Q: What does ML-r²SCAN give for amorphous Mg73As27 oxide (remark: a learned potential made the glass)?
A: The estimated band gap including tail states is 3.47 eV.

Task: estimate the ML-r2SCAN+D3 result for amorphous Ge24As22Se54 (at.%) (remark: a learned potential made the glass).
Answer: estimated bandgap without tail states 1.60 eV

Task: estimate the ML-HSE06 result for amorphous Ge38Sb2Te48Se12 (at.%) (remark: a learned potential made the glass).
Answer: estimated bandgap without tail states 1.31 eV

Q: What does ML-r2SCAN+D3 give for amorphous As43Ge9S48 (remark: a learned potential made the glass)?
A: The estimated bandgap without tail states is 1.92 eV.